Formula, Theory, Valence offset (film less substrate) [eV]
SnO2(100) (P4_2/mnm) on a Bi2Te2S(0001) (R-3m) substrate, ML-r2SCAN+rVV10 with HSE06 band edges, -3.1
"LiF(100) (Fm-3m) on an InP(100) (F-43m) substrate, fit 2", ML-r2SCAN+rVV10 with HSE06 band edges, -5.3
"Fm-3m NaF(100) on P21/c SrNb2O6(010), fit 2", ML-r2SCAN+rVV10 with HSE06 band edges, -2.1
Fm-3m BaS(100) on Pnma BaH2(001), ML-r2SCAN+rVV10 with HSE06 band edges, 0.1